ML-r²SCAN gives the (110) surface of Mo3Br4F6 (Pbam) a surface energy γ of 0.16 J/m2.